Estimates from a network trained on simulations (not simulated directly):

[an ML model of a learned potential] Si0.49Sc0.26La0.25O1.04N0.47 glass: mass density ρ_m = 4.12 g cm⁻³
[ML-r²SCAN with HSE06's shift] Se63Sb30As7 glass (remark: a learned potential made the glass; this method failed a lab check): estimated optical gap E_opt from Tauc extrapolation = 1.35 eV
[ML-DFT-r2SCAN] crystalline Hf3Ta/a-ZrO2 interface (remark: a learned potential made the glass; this method failed a lab check): effective gate work function φ_m,eff = 3.58 eV
[ML-DFT-r2SCAN] Eu2Si2O7 (P21/c): m_h = 6.8 m_e
[ML-DFT-r2SCAN] Cu (Fm-3m), dilute Ta solute: enthalpy of dissolution of the solute from its elemental form = 1.39 eV
[ML-HSE06 + spin-orbit coupling] In0.5625Ga0.4375As0.125P0.875/AlAsSb (56.25% Sb) interface, (001) orientation, at the in-plane lattice constant of GaAs (remark: this method failed a lab check): CBM of AlAs0.4375Sb0.5625 relative to In0.5625Ga0.4375As0.125P0.875 = 0.01 eV
[ML-r²SCAN+rVV10 with HSE06 band edges] Pb (001) coating on LaAlO3 (10−14) (rhombohedral perovskite type): Schottky barrier Φ_n = 1.46 eV
[ML-DFT-r2SCAN] C5H9N3O2 (Imm2): ε_s = 3.77
[ML-DFT-r2SCAN] BaGa (Pm-3m): orientation-averaged linear expansion coefficient α(300 K) = 22.1 ppm/K
[ML-r²SCAN and r²SCAN+rVV10] Rb4PbI6 (R-3c): electronic contribution to the dielectric constant = 3.47
[an ML model of a dielectric-dependent hybrid + spin-orbit coupling] Ca0.5Pb0.5GeO3/LaGaO3 interface, (001) orientation, at the in-plane lattice constant of LSAT (remark: this method failed a lab check): CBM of LaGaO3 relative to Ca0.5Pb0.5GeO3 = 3.03 eV
[ML-DFT-r2SCAN] SrGd5Sc8Th2O24 (P-4m2): shear modulus of elasticity = 84 GPa
[ML-r²SCAN with HSE06 band edges] CsGa11Sb12 (C2), Sb vacancy (V_Sb) (remark: further charges may be stable): (0/-1) thermodynamic transition level above the valence band edge = 0.19 eV
[ML-r²SCAN+rVV10 with HSE06 band edges] HgS (F-43m), N on S's site, in the growth that favours it most (remark: further charges may be stable): formation energy with the Fermi level at midgap = 3.84 eV
[ML-r²SCAN with HSE06 band edges] Bi2Cr3O12 (P21/c), Fe incorporated on the Cr sublattice (Fe_Cr) (remark: further charges may be stable): (0/-1) thermodynamic transition level above the valence band edge = 1.31 eV
[ML-r²SCAN+rVV10] Co (0001)–1L-SnSe interface: unrelaxed separation energy per unit area = 2.30 J m-2